Approximate values: calculated results with some random noise added.

For Cl migration by the vacancy mechanism in GeO2 (P3121, α-quartz, on O's site, paired with a vacancy of O, charge +3) (remark: The guest and the vacancy have formal charges of one sign, so they may repel, and be kept together only by the definition), the approximate HSE06 hybrid DFT energy of the highest-lying transition state in which the impurity atom moves is 1.8 eV.
As for migration of the F<sub>N</sub>–V<sub>N</sub> pair in zinc-blende BN (triply positive) (remark: The guest and the vacancy have formal charges of one sign, so they may repel, and be kept together only by the definition), the energy of the highest-lying transition state in which the impurity atom moves with approximate r2SCAN meta-GGA comes out at 4.48 eV.
Within the approximate r2SCAN meta-GGA approximation, the energy of the highest-lying transition state in which the impurity atom moves for Al migration by the vacancy mechanism in Ti (P63/mmc, hcp, on Ti's site, paired with a vacancy of Ti) takes the value about 1.5 eV.
According to approximate r2SCAN meta-GGA, the energy of the highest-lying transition state in which the impurity atom moves for migration of the Si<sub>B</sub>–V<sub>B</sub> pair in zinc-blende BAs (doubly negative) equals about 1.9 eV.
The approximate HSE06 hybrid DFT value of the energy of the highest-lying transition state in which the impurity atom moves for migration of the Ge<sub>Al</sub>–V<sub>Al</sub> pair in zinc-blende AlAs (doubly negative) is about 2.39 eV.
The approximate HSE06 hybrid DFT prediction for the energy of the highest-lying transition state in which the impurity atom moves of Fe migration by the vacancy mechanism in Al2O3 (R-3c, corundum, on Al's site, paired with a vacancy of Al, charge -3, unpaired electrons: 5) (remark: 1 of the search's elastic bands or relaxations gave no result, which could hide a lower path) is about 2.26 eV.
